Neural-network predictions for known or invented materials.

[ML-r2SCAN shifted to the HSE06 gap] Li4Be3(SbO4)3Cl in P-43n: threshold energy for direct absorption of 10 per micrometer = 5.68 eV
[ML-r2SCAN+rVV10 shifted to the HSE06 gap] Ba3SnSe3S in C2: threshold energy for direct absorption of 10 per micrometer = 2.48 eV
[ML-r2SCAN+rVV10 shifted to the HSE06 gap] Mg2Ag2US6 in C2/m: threshold energy for direct absorption of 10 per micrometer = 2.08 eV
[ML-r2SCAN shifted to the HSE06 gap] K2InAlS4 in I-42m: threshold energy for direct absorption of 10 per micrometer = 4.51 eV
[ML-r2SCAN+U shifted to the HSE06 gap] Sr2MnCoGe3O12 in Imma: threshold energy for direct absorption of 10 per micrometer = 2.91 eV
[ML-r2SCAN+rVV10 shifted to the HSE06 gap] Tl2HgSnCl4 in P-1: threshold energy for direct absorption of 10 per micrometer = 3.15 eV
[ML-r2SCAN shifted to the HSE06 gap] RuSi4P4 in P1: threshold energy for direct absorption of 10 per micrometer = 2.89 eV
[ML-r2SCAN+rVV10 shifted to the HSE06 gap] C4H3B3 in Pc: threshold energy for direct absorption of 10 per micrometer = 3.19 eV
[ML-r2SCAN shifted to the HSE06 gap] MgAl2Ta2O9 in Cc: threshold energy for direct absorption of 10 per micrometer = 5.78 eV
[ML-r2SCAN shifted to the HSE06 gap] Am2GeSO8 in I-4: threshold energy for direct absorption of 10 per micrometer = 3.49 eV
[ML-r2SCAN+rVV10 shifted to the HSE06 gap] Ge6H9ClN2O6S in P21: threshold energy for direct absorption of 10 per micrometer = 5.03 eV
[ML-r2SCAN+rVV10 shifted to the HSE06 gap] C10H11ClP2O2Se in P-1: threshold energy for direct absorption of 10 per micrometer = 4.34 eV
[ML-r2SCAN+rVV10 shifted to the HSE06 gap] RbInTe3I2Cl2F12 in P21: threshold energy for direct absorption of 10 per micrometer = 4.11 eV
[ML-r2SCAN+rVV10 shifted to the HSE06 gap] CsIBr in C2: threshold energy for direct absorption of 10 per micrometer = 3.04 eV
[ML-r2SCAN+U shifted to the HSE06 gap] Ni15Se8O16 in C2: threshold energy for direct absorption of 10 per micrometer = 1.66 eV
[ML-r2SCAN shifted to the HSE06 gap] Cs2LiAsO4 in P-1: threshold energy for direct absorption of 10 per micrometer = 6.91 eV
[ML-r2SCAN shifted to the HSE06 gap with spin–orbit coupling] Cs2BiWS4(PS4) in Ibca: threshold energy for direct absorption of 10 per micrometer = 2.72 eV
[ML-r2SCAN+U shifted to the HSE06 gap] KMn(SeO4)2 in C2/m: threshold energy for direct absorption of 10 per micrometer = 4.54 eV
[ML-r2SCAN shifted to the HSE06 gap] LaScO3 in P63cm: threshold energy for direct absorption of 10 per micrometer = 5.73 eV
[ML-r2SCAN shifted to the HSE06 gap] Na14BrCl4O4F in R-3m: threshold energy for direct absorption of 10 per micrometer = 5.10 eV
[ML-r2SCAN shifted to the HSE06 gap with spin–orbit coupling] La2SnO5 in P-1: threshold energy for direct absorption of 10 per micrometer = 5.12 eV
[ML-r2SCAN+rVV10 shifted to the HSE06 gap] NH4ScCl4 in I41/a: threshold energy for direct absorption of 10 per micrometer = 5.53 eV
[ML-r2SCAN+rVV10 shifted to the HSE06 gap] AlSF in Pmmn: threshold energy for direct absorption of 10 per micrometer = 5.69 eV
[ML-r2SCAN shifted to the HSE06 gap] RbScCr2O8 in P-3m1: threshold energy for direct absorption of 10 per micrometer = 4.08 eV